AgHf2(PO4)3 (space group R-3c, #167); ML-r²SCAN+U and HSE06; static dielectric constant κ: 11.5